Output of a DFT surrogate for possibly hypothetical materials:

With ML-r²SCAN+rVV10 with HSE06 band edges, we obtain for the PbWO4(101) (scheelite type)–Nb(110) interface a φ_Bn of 1.2 eV.
With ML-r²SCAN+rVV10 with HSE06 band edges, we obtain for Cr(110) on TiO2-ended BaTiO3(001) (cubic perovskite structure) a φ_Bn of -0.2 eV.
With ML-r²SCAN+rVV10 with HSE06 band edges, we obtain for Pt(001) on LaPO4(001) (monazite structure) a φ_Bn of 4.2 eV.
Calculations on the TeO2(101) (paratellurite type)–Sc(0001) interface with ML-r²SCAN+rVV10 with HSE06 band edges yield a φ_Bn of 1.5 eV.
With ML-r²SCAN+rVV10 with HSE06 band edges, we obtain for the CaF2(111) (fluorite type)–Be(0001) interface a φ_Bn of 4.0 eV.
Calculations on Ni(001) on CdF2(110) (fluorite structure) with ML-r²SCAN+rVV10 with HSE06 band edges yield a φ_Bn of 0.5 eV.
With ML-r²SCAN+rVV10 with HSE06 band edges, we obtain for Ir(111) on Sr-ended SrHfO3(010) (orthorhombic perovskite structure) a φ_Bn of 3.0 eV.
Calculations on the BaF2(111) (fluorite type)–Pt(111) interface with ML-r²SCAN+rVV10 with HSE06 band edges yield a φ_Bn of 4.6 eV.
Calculations on the BaF2(111) (fluorite type)–Cu(001) interface with ML-r²SCAN+rVV10 with HSE06 band edges yield a φ_Bn of 3.3 eV.
With ML-r²SCAN+rVV10 with HSE06 band edges, we obtain for the YVO4(110) (zircon type)–Re(0001) interface a φ_Bn of 0.4 eV.
Calculations on the WO3(−101) (monoclinic tungsten trioxide type)–Ni(001) interface with ML-r²SCAN+rVV10 with HSE06 band edges yield a φ_Bn of 0.0 eV.
With ML-r²SCAN+rVV10 with HSE06 band edges, we obtain for Na(110) on BaO(110) (rock salt structure) a φ_Bn of 0.2 eV.
With ML-r²SCAN+rVV10 with HSE06 band edges, we obtain for the SrO-terminated SrTiO3(001) (cubic perovskite type)–Mo(110) interface a φ_Bn of 0.2 eV.
With ML-r²SCAN+rVV10 with HSE06 band edges, we obtain for the AlN(10−10) (wurtzite type)–Mo(110) interface a φ_Bn of 2.8 eV.
With ML-r²SCAN+rVV10 with HSE06 band edges, we obtain for Cu3Au(111) on ZnWO4(010) (wolframite structure) a φ_Bn of 0.8 eV.
With ML-r²SCAN+rVV10 with HSE06 band edges, we obtain for the NaF(001) (rock salt type)–Cu(001) interface a φ_Bn of 4.0 eV.
With ML-r²SCAN+rVV10 with HSE06 band edges, we obtain for the HfO2(111) (baddeleyite structure)–Pd(111) interface a φ_Bn of 2.5 eV.
With ML-r²SCAN+rVV10 with HSE06 band edges, we obtain for W(110) on CaO(110) (rock salt structure) a φ_Bn of 1.4 eV.
Calculations on the LaOCl(001) (matlockite type)–Nb(110) interface with ML-r²SCAN+rVV10 with HSE06 band edges yield a φ_Bn of 1.3 eV.
With ML-r²SCAN+rVV10 with HSE06 band edges, we obtain for Ga(010) on Y2SiO5(−111) (X2 oxyorthosilicate structure) a φ_Bn of 2.8 eV.
Calculations on the CaO(001) (rock salt type)–Bi(0001) interface with ML-r²SCAN+rVV10 with HSE06 band edges yield a φ_Bn of 3.6 eV.
With ML-r²SCAN+rVV10 with HSE06 band edges, we obtain for the MgAl2O4(001) (spinel type)–Sc(0001) interface a φ_Bn of 1.9 eV.
With ML-r²SCAN+rVV10 with HSE06 band edges, we obtain for the BaO-terminated BaZrO3(001) (cubic perovskite type)–Mo(110) interface a φ_Bn of 1.0 eV.
Calculations on the ZnF2(100) (rutile type)–CuZn(110) interface with ML-r²SCAN+rVV10 with HSE06 band edges yield a φ_Bn of 1.3 eV.
Calculations on Sb(0001) on Zr-ended CaZrO3(010) (orthorhombic perovskite structure) with ML-r²SCAN+rVV10 with HSE06 band edges yield a φ_Bn of 3.0 eV.
With ML-r²SCAN+rVV10 with HSE06 band edges, we obtain for Cd(0001) on CaF2(110) (fluorite structure) a φ_Bn of 4.0 eV.
Calculations on the Y2SiO5(−111) (X2 oxyorthosilicate type)–TiN(001) interface with ML-r²SCAN+rVV10 with HSE06 band edges yield a φ_Bn of 2.0 eV.
With ML-r²SCAN+rVV10 with HSE06 band edges, we obtain for the BaWO4(101) (scheelite type)–Ag(001) interface a φ_Bn of 2.7 eV.
Calculations on the In2O3(01−12) (corundum structure)–Cu3Au(111) interface with ML-r²SCAN+rVV10 with HSE06 band edges yield a φ_Bn of 0.1 eV.
Calculations on the Ca-terminated CaTiO3(010) (orthorhombic perovskite type)–Rh(001) interface with ML-r²SCAN+rVV10 with HSE06 band edges yield a φ_Bn of 1.2 eV.
Calculations on the KMgF3(110) (cubic perovskite type)–RuAl(110) interface with ML-r²SCAN+rVV10 with HSE06 band edges yield a φ_Bn of 3.3 eV.
With ML-r²SCAN+rVV10 with HSE06 band edges, we obtain for Co(0001) on Y2SiO5(−111) (X2 oxyorthosilicate structure) a φ_Bn of 2.9 eV.